Estimates, from a fitted model

Columns: ML-estimated formation enthalpy [eV/atom]; ML-estimated melting temperature [kelvin]
HoSCl is -2.48 1500
BBr7Cd2 is -0.91 520
Nb3Pt5 is -0.62 2200
Sc3GeAlTe7 is -1.02 1300
Mg2O8Se3 is -1.68 990
Ca2O5Sb2 is -2.35 1300
Sm1.7Nd0.3O3 is -3.77 2500
Ni2YbAl (Fm-3m) is -0.50 1500
Ti0.14Ca0.86N is -1.17 1700
EuBr3 (P63/m) is -2.04 880
AlNa3 is 0.04 500
Sc3Mn is -0.14 1400
DyP2 is -1.18 1800
tetragonal Br4CuK2 (P4/mmm) is -1.39 670
O7P2Si2 is -2.64 810
Er3I is -0.67 1700